Estimates, from a fitted model

# ML-estimated highest optical phonon frequency [cm⁻¹]; ML-estimated average atomic volume [Å³]; ML-estimated modulus of rigidity [GPa]
Y1.2Cr0.8O3 | 700 11.60 98
Si<sub>0.97</sub>C<sub>0.03</sub>Bi<sub>12</sub>O<sub>20</sub> (No. 197) | 850 15.59 29.2
CrCuS<sub>6</sub>I<sub>2</sub> | 503 25.0 11.7
K<sub>2</sub>PtN<sub>2</sub> | 1042 20.3 20.0
Fe2.96Si0.04O4 | 650 10.15 60
SrInHg | 136 28.5 19.9
Mg<sub>2</sub>FeF<sub>6</sub> | 551 11.36 47.6
Sr<sub>2</sub>TeNi<sub>0.32</sub>Fe<sub>0.68</sub>O<sub>6</sub> | 758 12.46 60
Si<sub>2</sub>B<sub>9</sub>Te<sub>3</sub>Cl<sub>3</sub>O<sub>13</sub> | 1745 16.99 17.9
O<sub>6</sub>Pb<sub>2</sub>SrTe | 712 15.06 42.9
Co<sub>0.25</sub>Ti<sub>0.85</sub>Mn<sub>0.15</sub>S<sub>2</sub> | 400 17.55 41.6
H4HgCl3O | 2420 16.68 5.3
ZnBi<sub>2</sub>O<sub>4</sub> | 628 15.52 28.2
La3Mg3V5O20 | 939 13.08 42.2
Mg<sub>4</sub>CN<sub>4</sub> | 2058 12.55 40.5
CdZrO<sub>3</sub> (cadmium zirconate) | 653 12.91 62
YGaCl | 291 23.4 26.7
MnTaS<sub>3</sub> | 383 18.24 38.8
N<sub>5</sub>TaC<sub>6</sub> | 2208 15.65 17.4
MnIn2H2O5 | 1831 10.67 46.8
Lu<sub>2</sub>Zr<sub>3</sub>Cu<sub>3</sub>Se<sub>3</sub>O<sub>18</sub> | 894 13.74 39.7
AuC<sub>2</sub>FeN<sub>2</sub> | 1961 15.50 19.9
Cs2Ge2Pt | 343 33.3 12.4
PrRhTe<sub>4</sub> (No. 31) | 199 27.4 26.9
SrZr(GeO<sub>3</sub>)<sub>3</sub> | 911 14.39 42.6
Sc<sub>2</sub>TiO<sub>4</sub> | 654 11.64 72
SrBeF<sub>4</sub> (strontium fluoroberyllate) | 776 12.63 28.8
ZnBi<sub>2</sub>Se<sub>4</sub> | 195 27.1 17.9
GaAs<sub>0.87</sub>P<sub>0.13</sub> | 346 22.3 47.5
TaB<sub>12</sub> | 1107 7.54 198
Ca<sub>3</sub>HoSbO<sub>3</sub> | 512 18.96 45.7
LiCs<sub>4</sub>Pt<sub>2</sub>I<sub>13</sub> | 220 39.6 6.3